KNbO3/Ba0.5Sr0.5Hf0.25Ti0.75O3 on LaAl0.5In0.5O3(001) by an ML model of a dielectric-dependent hybrid + SOC (remark: this method failed a lab check) => VBO (KNbO3 − Ba0.5Sr0.5Hf0.25Ti0.75O3) 0.00 eV